A fitted model's guesses (not calculations)

Compound	Symmetry	Method	ρλ along the most favorable axis [×10⁻¹⁶ Ω m²]
Ti5InNi2Sn2B2	P6_3/mmc	ML-r²SCAN	17
BaMnIrP2	I-4m2	ML-r²SCAN	31